Surrogate-model predictions

compound & theory & ideal work of separation [J/m2] \\
\hline
orthorhombic PdSi(111) on top of hexagonal Ru(10-10) & ML-predicted r2SCAN+rVV10 & 4.6 \\